an ML model of the study of adsorption in HSE06 (starting from r²SCAN's structures) predicts that the (001) surface of FeCo4Zn7 (P-1) has a ΔE_ads(CO) at the HSE06 level of -1.0 eV.